According to ML-DFT (r2SCAN), Bi2S2O5(SO3)2 (No. 14) has a mean lattice thermal conductivity with one isotope of each element at 300 K by the Boltzmann equation in r2SCAN of 0.76 W/(m K).
At the ML-DFT (r2SCAN) level, ErBO3 (erbium orthoborate) (No. 13) shows a mean lattice thermal conductivity with one isotope of each element at 300 K by the Boltzmann equation in r2SCAN of 5.1 W/(m K).
At the ML-r2SCAN+rVV10 level, BiRhSe (P213) (temperature: 300) shows a mean lattice thermal conductivity with one isotope of each element at 300 K by the Boltzmann equation in r2SCAN of 12.5 W/(m K).
According to ML-DFT (r2SCAN), BeGeSb2 (No. 122) (temperature: 300) has a mean lattice thermal conductivity with one isotope of each element at 300 K by the Boltzmann equation in r2SCAN of 42 W/(m K).
At the ML-DFT (r2SCAN) level, Ra2YRuO6 (No. 225) (at a temperature of 300 K) shows an isotopically pure lattice thermal conductivity of 7.1 W/(m K).
According to ML-r2SCAN+rVV10, Sr6Mg3As2P4 (Cm) has a mean lattice thermal conductivity with one isotope of each element at 300 K by the Boltzmann equation in r2SCAN of 2.25 W/(m K).
According to ML-r2SCAN+rVV10, Ra2SrS3 (P-3m1) (at 300 K) has an isotopically pure lattice thermal conductivity of 3.6 W/(m K).
According to ML-DFT (r2SCAN), LaGaO3 (P21) (at 300 K) has an isotopically pure lattice thermal conductivity of 2.76 W/(m K).
At the ML-r2SCAN+U level, CaCoAs4O12 (No. 15) (at a temperature of 300 K) shows an isotopically pure lattice thermal conductivity of 2.05 W/(m K).
At the ML-DFT (r2SCAN) level, CdBe3S4 (No. 215) (temperature: 300) shows a mean lattice thermal conductivity with one isotope of each element at 300 K by the Boltzmann equation in r2SCAN of 17.1 W/(m K).
At the ML-DFT (r2SCAN) level, NaBa2CaSn3TaO12 (No. 1) (temperature: 300) shows a mean lattice thermal conductivity with one isotope of each element at 300 K by the Boltzmann equation in r2SCAN of 2.71 W/(m K).
At the ML-r2SCAN+rVV10 level, BaAg4Se3 (No. 63) shows a mean lattice thermal conductivity with one isotope of each element at 300 K by the Boltzmann equation in r2SCAN of 0.41 W/(m K).